Rough figures, taken from calculations and perturbed at random

approximate HSE06 gives a carbon dopant on an oxygen site neighboring a carbon dopant on an oxygen site in o-HfO2 (No. 29) (remark: C_O–C_O(+4) may not be converged; a level of C_O–C_O may be missing) a binding energy (positive if they attract) (C_O(+2) + C_O(+2) → C_O–C_O(+4)) of 4.06 eV.